ML estimates for possibly hypothetical materials (not calculations):

With ML-r2SCAN+rVV10 with HSE06 band edges, we obtain for TaS2/single-layer ZrNCl (remark: this method failed a lab check) a barrier height ΦBn of 1.51 eV.
Calculations on Ti3C2Cl2/single-layer ZrS2 with ML-r2SCAN+rVV10 with HSE06 band edges (remark: this method failed a lab check) yield a barrier height ΦBn of 0.25 eV.
Calculations on monolayer PtTe2 on ZrSiSe with ML-r2SCAN+rVV10 with HSE06 band edges (remark: this method failed a lab check) yield a barrier height ΦBn of 0.92 eV.
Calculations on Ag(110)/single-layer Bi2Te3 with ML-r2SCAN+rVV10 with HSE06 band edges (remark: this method failed a lab check) yield a barrier height ΦBn of -0.84 eV.
With ML-r2SCAN+rVV10 with HSE06 band edges, we obtain for Cr(100)/single-layer GaTe (remark: this method failed a lab check) a barrier height ΦBn of 1.05 eV.
Calculations on Pb(111)/single-layer InSe with ML-r2SCAN+rVV10 with HSE06 band edges (remark: this method failed a lab check) yield a barrier height ΦBn of 0.09 eV.
With ML-r2SCAN+rVV10 with HSE06 band edges, we obtain for monolayer Bi2Se3 on Ru(10-11) (remark: this method failed a lab check) a barrier height ΦBn of -0.52 eV.
With ML-r2SCAN+rVV10 with HSE06 band edges, we obtain for monolayer PdS2 on Co(10-10) (remark: this method failed a lab check) a barrier height ΦBn of 0.88 eV.